Calculated results with some random noise added

Compound & Space group & System & Theory & Binding energy (Fermi level at the valence band's top) [eV] \\
\hline
3C-SiC & F-43m & B_C-B_Si complex & approximate HSE06 & 1.46 \\